Approximate values from a learned model for known or invented materials (not first-principles results).

According to an ML model of a dielectric-dependent hybrid with spin–orbit coupling, KTa₀.₇₅Sb₀.₂₅O₃/Ba₀.₅Pb₀.₅Hf₀.₅Ti₀.₅O₃, strained to CaZrO₃ (001) (remark: this method failed a lab check) has a VBM of KTa₀.₇₅Sb₀.₂₅O₃ relative to Ba₀.₅Pb₀.₅Hf₀.₅Ti₀.₅O₃ of -1.01 eV.

According to an ML model of a dielectric-dependent hybrid with spin–orbit coupling, β-AlGaO₃/β-Al₀.₂₅In₀.₂₅Ga₁.₅O₃, strained to β-Al₀.₅Ga₁.₅O₃ (001) (remark: this method failed a lab check) has a VBM of β-AlGaO₃ relative to β-Al₀.₂₅In₀.₂₅Ga₁.₅O₃ of -0.16 eV.

According to an ML model of a dielectric-dependent hybrid with spin–orbit coupling, lanthanum yttrium oxide/barium stannate, strained to K₀.₅Ag₀.₅NbO₃ (001) (remark: this method failed a lab check) has a VBM of LaYO₃ relative to BaSnO₃ of 0.69 eV.

At the ML model of a dielectric-dependent hybrid with spin–orbit coupling level, PbTiO3/AgTaTe3 on NaNbO3(001) (remark: this method failed a lab check) shows a VBM of PbTiO₃ relative to AgTaTe₃ of 0.55 eV.

According to an ML model of a dielectric-dependent hybrid with spin–orbit coupling, lead titanate/potassium niobate, strained to NaTa₀.₅Sb₀.₅O₃ (001) (remark: this method failed a lab check) has a VBM of PbTiO₃ relative to KNbO₃ of 1.28 eV.

At the ML model of a dielectric-dependent hybrid with spin–orbit coupling level, β-Al0.75In0.5Ga0.75O3/β-Al0.75Ga1.25O3 on β-Al1.5In0.25Ga0.25O3(010) (remark: this method failed a lab check) shows a VBM of β-Al₀.₇₅In₀.₅Ga₀.₇₅O₃ relative to β-Al₀.₇₅Ga₁.₂₅O₃ of 0.08 eV.

According to an ML model of a dielectric-dependent hybrid with spin–orbit coupling, β-(Al₀.₆₂₅Ga₀.₃₇₅)₂O₃/β-(Al₀.₇₅Ga₀.₂₅)₂O₃, strained to β-Ga₂O₃ (001) (remark: this method failed a lab check) has a VBM of β-Al₁.₂₅Ga₀.₇₅O₃ relative to β-Al₁.₅Ga₀.₅O₃ of 0.09 eV.

According to an ML model of a dielectric-dependent hybrid with spin–orbit coupling, Sr₀.₅Ca₀.₅TiO₃/calcium stannate, strained to SrSnO₃ (001) (remark: this method failed a lab check) has a VBM of Sr₀.₅Ca₀.₅TiO₃ relative to CaSnO₃ of 1.02 eV.

According to an ML model of a dielectric-dependent hybrid with spin–orbit coupling, β-Al₀.₇₅In₀.₅Ga₀.₇₅O₃/β-(Al₀.₆₂₅Ga₀.₃₇₅)₂O₃, strained to β-Al₀.₇₅In₀.₂₅GaO₃ (001) (remark: this method failed a lab check) has a VBM of β-Al₀.₇₅In₀.₅Ga₀.₇₅O₃ relative to β-Al₁.₂₅Ga₀.₇₅O₃ of 0.34 eV.

According to an ML model of a dielectric-dependent hybrid with spin–orbit coupling, PbSn₀.₂₅Ti₀.₇₅O₃/potassium tantalate, strained to GdScO₃ (001) (remark: this method failed a lab check) has a VBM of PbSn₀.₂₅Ti₀.₇₅O₃ relative to KTaO₃ of 0.99 eV.

At the ML model of a dielectric-dependent hybrid with spin–orbit coupling level, AgSbO3/BaSnO3 on KTaO3(001) (remark: this method failed a lab check) shows a VBM of AgSbO₃ relative to BaSnO₃ of 1.16 eV.

According to an ML model of a dielectric-dependent hybrid with spin–orbit coupling, Ba0.5Pb0.5Hf0.25Sn0.75O3/YLuO3 on BaTiO3(001) (remark: this method failed a lab check) has a VBM of Ba₀.₅Pb₀.₅Hf₀.₂₅Sn₀.₇₅O₃ relative to YLuO₃ of -0.40 eV.

At the ML model of a dielectric-dependent hybrid with spin–orbit coupling level, BaZr0.75Ti0.25O3/PbSnO3 on PrScO3(001) (remark: this method failed a lab check) shows a VBM of BaZr₀.₇₅Ti₀.₂₅O₃ relative to PbSnO₃ of -0.72 eV.

At the ML model of a dielectric-dependent hybrid with spin–orbit coupling level, NaTa₀.₅Sb₀.₅O₃/lanthanum gallate, strained to PrScO₃ (001) (remark: this method failed a lab check) shows a VBM of NaTa₀.₅Sb₀.₅O₃ relative to LaGaO₃ of -0.35 eV.

According to an ML model of a dielectric-dependent hybrid with spin–orbit coupling, lead hafnate/strontium zirconate, strained to BiScO₃ (001) (remark: this method failed a lab check) has a VBM of PbHfO₃ relative to SrZrO₃ of 1.29 eV.

According to an ML model of a dielectric-dependent hybrid with spin–orbit coupling, β-Al₀.₂₅In₀.₂₅Ga₁.₅O₃/β-Al₀.₇₅In₀.₅Ga₀.₇₅O₃, strained to β-Al₀.₇₅Ga₁.₂₅O₃ (010) (remark: this method failed a lab check) has a VBM of β-Al₀.₂₅In₀.₂₅Ga₁.₅O₃ relative to β-Al₀.₇₅In₀.₅Ga₀.₇₅O₃ of -0.05 eV.

At the ML model of a dielectric-dependent hybrid with spin–orbit coupling level, Ca0.5Pb0.5HfO3/AgTaO3 on BaZr0.5Ti0.5O3(001) (remark: this method failed a lab check) shows a VBM of Ca₀.₅Pb₀.₅HfO₃ relative to AgTaO₃ of 0.37 eV.

At the ML model of a dielectric-dependent hybrid with spin–orbit coupling level, bismuth scandate/potassium niobate, strained to K₀.₅Ag₀.₅TaO₃ (001) (remark: this method failed a lab check) shows a VBM of BiScO₃ relative to KNbO₃ of 0.71 eV.

At the ML model of a dielectric-dependent hybrid with spin–orbit coupling level, β-(Al₀.₇₅In₀.₂₅)₂O₃/β-(In₀.₁₂₅Ga₀.₈₇₅)₂O₃, strained to β-AlGaO₃ (001) (remark: this method failed a lab check) shows a VBM of β-Al₁.₅In₀.₅O₃ relative to β-In₀.₂₅Ga₁.₇₅O₃ of -0.24 eV.

According to an ML model of a dielectric-dependent hybrid with spin–orbit coupling, lanthanum scandate/PbZr₀.₇₅Ti₀.₂₅O₃, strained to BaTiO₃ (001) (remark: this method failed a lab check) has a VBM of LaScO₃ relative to PbZr₀.₇₅Ti₀.₂₅O₃ of -0.91 eV.

According to an ML model of a dielectric-dependent hybrid with spin–orbit coupling, β-(Al₀.₇₅Ga₀.₂₅)₂O₃/β-Al₀.₅In₀.₂₅Ga₁.₂₅O₃, strained to β-AlGaO₃ (010) (remark: this method failed a lab check) has a VBM of β-Al₁.₅Ga₀.₅O₃ relative to β-Al₀.₅In₀.₂₅Ga₁.₂₅O₃ of -0.29 eV.

At the ML model of a dielectric-dependent hybrid with spin–orbit coupling level, β-Al₀.₂₅In₀.₂₅Ga₁.₅O₃/β-AlGaO₃, strained to β-In₀.₂₅Ga₁.₇₅O₃ (010) (remark: this method failed a lab check) shows a VBM of β-Al₀.₂₅In₀.₂₅Ga₁.₅O₃ relative to β-AlGaO₃ of 0.00 eV.

According to an ML model of a dielectric-dependent hybrid with spin–orbit coupling, sodium niobate/yttrium scandate, strained to NaTaO₃ (001) (remark: this method failed a lab check) has a VBM of NaNbO₃ relative to YScO₃ of -0.17 eV.

At the ML model of a dielectric-dependent hybrid with spin–orbit coupling level, K0.5Na0.5TaO3/Ba0.5Ca0.5ZrO3 on Ca0.5Pb0.5HfO3(001) (remark: this method failed a lab check) shows a VBM of K₀.₅Na₀.₅TaO₃ relative to Ba₀.₅Ca₀.₅ZrO₃ of 0.42 eV.